Machine-learning estimates, not calculations

Within estimated r2SCAN+rVV10, Al(111) on C-ended WC(0001) (tungsten carbide structure) (remark: this method has passed no lab check, and failed one on pairs that react) is found to have a work of separation of 5.65 J/m².

Pm-3m YZn(100) on Im-3m V(110) was studied in estimated r2SCAN+rVV10, where its work of separation equals 3.38 J/m².

Ca2SnO4 (010) on CdZnTe2 (100) [zincblende (110)] was studied in estimated r2SCAN+rVV10, where its work of separation equals 0.59 J/m².

Within estimated r2SCAN+rVV10, Fm-3m LaMg3(110) on I4/mcm CoSn2(101) is found to have a work of separation of 2.03 J/m².

Within estimated r2SCAN+rVV10, a Zn (0001) coating on FeB-structured HfSi (210) (remark: this method has passed no lab check, and failed one on pairs that react) is found to have a work of separation of 1.88 J/m².

P63/mmc Mg(10-11) on R-3m KPrO2(10-14) was studied in estimated r2SCAN+rVV10 (remark: this method failed a lab check: work of separation), where its work of separation equals 0.54 J/m².

Within estimated r2SCAN+rVV10, Fm-3m ScSb(100) on Im-3m Fe(111) is found to have a work of separation of 2.23 J/m².

TaAs2 (20-1) on YbHg (100) was studied in estimated r2SCAN+rVV10, where its work of separation equals 2.63 J/m².

Within estimated r2SCAN+rVV10, SnSb2Te4 (0001) on CaCN2 (01-12) is found to have a work of separation of 0.31 J/m².

a CuPd (110) coating on cubic perovskite-structured KTaO3 (110) was studied in estimated r2SCAN+rVV10 (remark: this method failed a lab check: a work of adhesion's change between two substrates), where its work of separation equals 0.9 J/m².

RuAl(110) on TiSi(110) (FeB structure) was studied in estimated r2SCAN+rVV10 (remark: this method has passed no lab check, and failed one on pairs that react), where its work of separation equals 3.57 J/m².

Yb (111) on Ta2Si (101) was studied in estimated r2SCAN+rVV10, where its work of separation equals 2.31 J/m².

Pnnm FeAs2(010) on Fm-3m MgSe(100) was studied in estimated r2SCAN+rVV10, where its work of separation equals 0.4 J/m².

Within estimated r2SCAN+rVV10, P63/mmc Pt2Si3(0001) on R3m InSe(0001) (remark: this method failed a lab check: work of separation) is found to have a work of separation of 0.75 J/m².

Within estimated r2SCAN+rVV10, Pm-3m MgPd(111) on R-3m Sb2Te3(0001) (remark: this method failed a lab check: work of separation) is found to have a work of separation of 1.55 J/m².

KNO3 (11-20) on RuAs2 (010) was studied in estimated r2SCAN+rVV10, where its work of separation equals 0.65 J/m².

Ag (111) on NbIr (100) was studied in estimated r2SCAN+rVV10, where its work of separation equals 2.88 J/m².

Hf (10-10) on IrO2 (110) was studied in estimated r2SCAN+rVV10, where its work of separation equals 6.11 J/m².

Pm-3m HoRh(111) on Pnma CaZrO3(010) was studied in estimated r2SCAN+rVV10 (remark: this method failed a lab check: work of separation), where its work of separation equals 1.96 J/m².

I4/mcm Ba3TiS5(001) on P213 FeSi(100) was studied in estimated r2SCAN+rVV10, where its work of separation equals 1.02 J/m².

Ta (100) on DyNiSb (100) was studied in estimated r2SCAN+rVV10 (remark: this method failed a lab check: work of separation), where its work of separation equals 3.14 J/m².

GaGeTe (0001) on Ba2ZrO4 (001) was studied in estimated r2SCAN+rVV10, where its work of separation equals 0.32 J/m².

Fm-3m LaS(100) on P63/mmc Al5C3N(0001) was studied in estimated r2SCAN+rVV10 (remark: this method failed a lab check: work of separation), where its work of separation equals 0.83 J/m².

Within estimated r2SCAN+rVV10, ZrNi3 (0001) on CuSe2 (101) is found to have a work of separation of 2.74 J/m².

MgBr2 (0001) on SiO2 (101) [P4_12_12] was studied in estimated r2SCAN+rVV10, where its work of separation equals 0.67 J/m².

ThTe (111) on CuGaS2 (103) was studied in estimated r2SCAN+rVV10 (remark: this method failed a lab check: work of separation), where its work of separation equals 2.76 J/m².

Within estimated r2SCAN+rVV10, Ni3N (11-21) on Nb (110) is found to have a work of separation of 4.87 J/m².

Within estimated r2SCAN+rVV10, perovskite CaSnO3 (100) on AlAs (110) is found to have a work of separation of 1.98 J/m².

Within estimated r2SCAN+rVV10, VIr3 (100) on ZrN (100) is found to have a work of separation of 3.57 J/m².

Within estimated r2SCAN+rVV10, PdTe (0001) on Ir (110) is found to have a work of separation of 3.54 J/m².

LaBO3 (011) on MgNb2O6 (100) was studied in estimated r2SCAN+rVV10, where its work of separation equals 2.43 J/m².

trigonal GeO2 (01-11) on PbSe (110) was studied in estimated r2SCAN+rVV10, where its work of separation equals 1.14 J/m².